This document contains no calculations or measurements, only machine-learned estimates of what each named method would give. Some random noise has been added.

For the Cu(001)/ζ-Fe2N-type Mo₂C(111) junction incorporating hydrogen at 0.25 monolayer coverage (remark: not checked against measurements), surrogate DFT-r2SCAN gives the relaxed separation energy per unit area as 2.24 J/m2.
For W(110) in contact with Fe2P-type Pd₂Si(11-21) across an interface containing an amount of phosphorus equivalent to 0.25 ML (remark: this method has passed no lab check, and failed one on pairs that react), surrogate r2SCAN+rVV10 gives the relaxed separation work (lower of the values for leaving the impurity on the film or on the substrate) as about 2.4 J/m2.
Surrogate r2SCAN+rVV10 | an overlayer of Ir(111) on Ru-terminated caesium chloride-type RuSi(111) with 6.8 oxygen atoms per square nanometre at the buried interface (remark: this method has passed no lab check, and failed one on pairs that react) | interfacial work of separation (both surfaces relaxed, impurity retained by the one that binds it more strongly) | 2.1 J/m2
Question: For the TiN(001)-on-α-MoB-type WB(112) interface carrying 2.6e14 atoms/cm² of carbon (remark: this method has passed no lab check, and failed one on pairs that react), what is the relaxed separation work in surrogate r2SCAN+rVV10? Answer: 1.91 J/m2.
Surrogate DFT-r2SCAN relaxed work of separation (cost per unit area of detaching the film, with the impurity on the more favourable face) for Na(110) on TaN-terminated TaN(0001) (ε-TaN type) with 6.4 fluorine atoms per square nanometre trapped beneath the film (remark: not checked against measurements): 1.2 J/m2.
According to surrogate r2SCAN+rVV10, the work of separation (relaxed, with the impurity staying on whichever surface gives the lower energy) for the interface between Sb(0001) and monazite-type LaPO₄(010) containing an amount of sulfur equivalent to 0.88 ML (remark: this method failed a lab check: a work of adhesion's change between two substrates) equals about 0.28 J/m2.
Applied to the interface between Al₃Sc(111) and rutile-type MgF₂(110) containing 6.7e14 atoms/cm² of nitrogen (remark: not checked against measurements), surrogate DFT-r2SCAN gives the interfacial work of separation as 0.8 J/m2.
Within the surrogate r2SCAN+rVV10 approximation, the work of separation (relaxed separated slabs minus the joined interface, per unit area, with the impurity on its preferred side) for Pt(111) on TiSi-terminated Mn5Si3-type Ti₅Si₃(0001) with 1/4 ML of nitrogen between them (remark: this method has passed no lab check, and failed one on pairs that react) takes the value 4.3 J/m2.
The table lists the surrogate r2SCAN+rVV10 interfacial work of separation for In(101)/C-terminated tungsten carbide-type WC(0001) with sulfur at 4.6 atoms per nm² between film and substrate (remark: this method has passed no lab check, and failed one on pairs that react) as 1.5 J/m2.
The surrogate DFT-r2SCAN number for the relaxed separation energy per unit area of the interface between Cu(111) and MnP-type NiSi(011) containing carbon at a dose of 1.2e15 cm^-2 (remark: not checked against measurements) is 1.5 J/m2.
Going by surrogate r2SCAN+rVV10, the work of separation (relaxed separated slabs minus the joined interface, per unit area, with the impurity on its preferred side) for scheelite-type SrMoO₄(001) covered first with a sheet density of 5.7e14 oxygen atoms per cm² and then with Zn(0001) (remark: this method failed a lab check: a work of adhesion's change between two substrates) should be 0.8 J/m2.
With surrogate r2SCAN+rVV10, the film-substrate work of separation (including relaxation, with the impurity remaining on the surface where it is more stable) for a layer of Ag(001) on a substrate of TaN(10-10) (tungsten carbide type) with carbon impurities at 3.2e14 cm⁻² sandwiched between them (remark: this method has passed no lab check, and failed one on pairs that react) is 1.85 J/m2.
Question: For the Sn(100)/calcium hexaboride-type YB₆(111) interface after the addition of 2.6 atoms/nm² of chlorine (remark: this method has passed no lab check, and failed one on pairs that react), what is the work of separation in surrogate r2SCAN+rVV10? Answer: about 0.7 J/m2.
Q: What is the surrogate r2SCAN+rVV10 relaxed separation energy per unit area for the interface between Rh(001) and spinel-type MgGa₂O₄(001) containing 8.7 atoms/nm² of titanium (remark: this method failed a lab check: a work of adhesion's change between two substrates)? A: 3.57 J/m2.
